Machine-learning estimates, not calculations

- TaO2(101) on top of NbRu(111): ML-r²SCAN+rVV10 work of separation (WoS) 3.08 J/m^2
- MgMoN2(0001) on top of MnTiO3(01-12): ML-r²SCAN+rVV10 work of separation (WoS) 2.29 J/m^2